# Values estimated by a neural network for materials that may not exist (not calculations)

When the La$_{7}$Ag$_{2}$(11$\bar{2}$0) surface in P$\bar{3}$m1, No. 164 is calculated with ML-RPBE, the energy of hydrogen adsorption with the revised Perdew–Burke–Ernzerhof (RPBE) functional is -0.76 eV.

When the RuIr(11$\bar{2}$0) surface in R$\bar{3}$m, No. 166 is calculated with ML-RPBE, the DFT-RPBE OH adsorption energy is -0.13 eV.